{"formula": "amorphous As12Se44S44", "xc": "ML-r2SCAN+rVV10", "remark": "a learned potential made the glass", "Young's modulus of elasticity [GPa]": 11.1}